Surrogate-model predictions

Q: What does estimated HSE give for a Li-on-Hf substitution neighboring a Na-on-Hf substitution in hafnium dioxide [Pca2_1]?
A: The binding energy (positive if they attract) (Li_Hf(-1) + Na_Hf(-3) → Li_Hf–Na_Hf(-4)) is 0.5 eV.